# Machine-learning estimates for known or invented materials (not first-principles results)

Q: What does ML-DFT-r2SCAN give for CdHf4N3 (P63/mmc, No. 194)?
A: The bulk modulus K is 193 GPa.